Neither calculated nor measured, every value below is a machine-learned model's estimate of what the named method would find. Some random noise has been added.

System: Au(111) bonded to rutile-structured IrO2(110) with P at an areal density of 13.3 nm^-2 in between (remark: this method has passed no lab check, and failed one on pairs that react); functional: ML-r2SCAN+rVV10; interfacial work of separation: 1.5 J/m^2.
Estimated relaxed separation work for the Cu(111)/paratellurite-structured TeO2(101) stack with 11.6 atoms/nm² of S between the layers (remark: this method failed a lab check: a work of adhesion's change between two substrates) (ML-r2SCAN+rVV10): 0.4 J/m^2.
ML-r2SCAN+rVV10 puts the work of adhesion (energy per area to part the interface into relaxed surfaces, leaving the impurity where the energy is lower) for Hf-terminated orthorhombic perovskite-structured SrHfO3(101) coated with NiAl(110), with B at 0.67 monolayer coverage at the boundary (remark: this method failed a lab check: a work of adhesion's change between two substrates) at about 2.3 J/m^2.
For the Au(111)-on-MnP-structured NiGe(011) interface carrying 8.4 S atoms per square nanometre (remark: this method has passed no lab check, and failed one on pairs that react), we find the ML-r2SCAN+rVV10 relaxed interfacial work of separation to be 0.5 J/m^2.
We consider a layer of Cu(001) on a substrate of wurtzite-structured ZnO(10-10) with an amount of Cl equivalent to 0.50 ML sandwiched between them (remark: not checked against measurements), for which the ML-DFT (r2SCAN) relaxed work of separation is about 0.2 J/m^2.
With exchange and correlation described by ML-DFT (r2SCAN), the work of separation for Pb(001) deposited over 1.0e15 atoms/cm² of O on anti-rutile-structured Ti2N(111) (remark: not checked against measurements) is about 0.24 J/m^2.
System: In(101) in contact with rock salt-structured LiF(001) across an interface containing a sheet density of 5.4e14 S atoms per cm² (remark: not checked against measurements); functional: ML-DFT (r2SCAN); relaxed separation work (lower of the values for leaving the impurity on the film or on the substrate): 0.24 J/m^2.
Going by ML-r2SCAN+rVV10, the work of separation (relaxed separated slabs minus the joined interface, per unit area, with the impurity on its preferred side) for monoclinic tungsten trioxide-structured WO3(001) covered first with 11.1 N atoms per square nanometre and then with CuAu(101) (remark: this method failed a lab check: a work of adhesion's change between two substrates) should be 0.3 J/m^2.
In ML-DFT (r2SCAN), the work of separation (relaxed, with the impurity staying on whichever surface gives the lower energy) associated with Ir(001) on rutile-structured IrO2(101) with S impurities at 1.2e15 cm⁻² between them (remark: not checked against measurements) is about 0.4 J/m^2.
Result for the Au(111)/rock salt-structured BaO(001) boundary decorated with a sheet density of 3.8e14 Cl atoms per cm² (remark: this method failed a lab check: a work of adhesion's change between two substrates), ML-r2SCAN+rVV10 level, relaxed separation work (lower of the values for leaving the impurity on the film or on the substrate): 0.7 J/m^2.
Within the ML-DFT (r2SCAN) approximation, the relaxed adhesion energy (work per area to split the interface, minimized over which surface keeps the impurity) for Pt(111) bonded to GeO2(101) (rutile type) with Al at 11.9 atoms per nm² in between (remark: not checked against measurements) takes the value about 3.36 J/m^2.
For a system consisting of Au(001) on rutile-structured ZnF2(110) with C at a coverage of 1/3 ML between them (remark: this method failed a lab check: a work of adhesion's change between two substrates), the ML-r2SCAN+rVV10 relaxed work of separation is about 0.54 J/m^2.
The ML-r2SCAN+rVV10 result for the interfacial work of separation of an overlayer of Pt(111) on B-terminated aluminium diboride-structured TiB2(0001) with 7.2e14 N atoms per square centimetre at the buried interface (remark: this method has passed no lab check, and failed one on pairs that react) is 2.9 J/m^2.
Here the separation energy per unit area (after relaxation, impurity kept on the side that minimizes the energy) for Sn(100)/B-terminated aluminium diboride-structured ZrB2(0001) with a sheet density of 1.1e15 H atoms per cm² between film and substrate (remark: this method has passed no lab check, and failed one on pairs that react) is given by ML-r2SCAN+rVV10 as about 0.7 J/m^2.
